Machine-learning estimates for real and hypothetical materials.

orthorhombic SbRbTe₃ in Cmc2₁ / ML-r²SCAN and r²SCAN+rVV10 / electronic contribution to the dielectric constant 13
SrBiO₃(011)/TiO₂(110) [P4₂/mnm] junction, lattice match 2 / ML-r²SCAN+rVV10 (remark: this method failed a lab check) / ideal work of separation 1.2 J m⁻²